Learned estimates of DFT results for known or invented materials (not first-principles results)

Within ML-r²SCAN with HSE06 band edges, a P vacancy in ordered Ga0.5In0.5P (#160) (defect formation energy minimized over growth conditions) (remark: further charges may be stable) is found to have a defect formation energy E^f for a mid-gap Fermi level of 1.65 eV. Within ML-r²SCAN+rVV10, lithium strontium phosphide (Li2SrP2) (#139) is found to have a modulus of rigidity of 37.9 GPa. P61 In2Se3(10-10) on Pnma PbBr2(001) was studied in ML-r²SCAN+rVV10 (remark: this method failed a lab check), where its work of separation (WoS) equals 0.38 J m-2. BaHfxSn1−xO3 (x = 0.75)/K0.5Ag0.5Nb0.25Sb0.75O3 on SrTiO3(001) was studied in an ML model of a dielectric-dependent hybrid + spin-orbit coupling (remark: this method failed a lab check), where its ΔEc (K0.5Ag0.5Nb0.25Sb0.75O3 relative to BaHf0.75Sn0.25O3) equals -3.13 eV. Ir5Al8 intermetallic (#6) was studied in ML-DFT (r2SCAN), where its electron-phonon resistivity at 300 K equals 25.2 μΩ cm. A (0001)-oriented surface of bismuth molybdenum antimonide (Bi2MoSb2) (#166) was studied in ML-r²SCAN+rVV10, where its surface formation energy equals 0.25 J m-2. Within ML-r²SCAN+rVV10 with HSE06 band edges, the ScNiSb(110)/BaZrO3(100) heterojunction is found to have a ΔEv (ScNiSb relative to BaZrO3) of 3.92 eV. amorphous Ga24Ge26Se50 was studied in ML-r²SCAN with HSE06's shift (remark: a learned potential made the glass; this method failed a lab check), where its predicted optical band gap Eg from the Tauc plot equals 1.05 eV. A (11-23)-oriented surface of Au3ReRu intermetallic (#166) was studied in ML-DFT (r2SCAN), where its surface formation energy equals 1.21 J m-2. Within ML-DFT (r2SCAN), a-Fe83B13Al4 (remark: a learned potential made the glass) is found to have a formation energy per atom of 0.05 eV per atom. bilayer MgB2Se6 was studied in ML-r²SCAN+rVV10 (remark: this method failed a lab check), where its reversible work of separation per unit interface area equals 0.264 J m-2. Within ML-hybrid DFT (HSE06), an O vacancy in ordered Ba0.5Sr0.5O (#62) (remark: further charges may be stable) is found to have a (0/+1) defect level above the top of the valence band of 3.60 eV.